ML estimates (not calculations):

ML-r2SCANh run on Ba2MgZr5PoO15 (Fm-3m) (remark: without LO-TO splitting) finished: highest Γ-point phonon frequency = 764 cm-1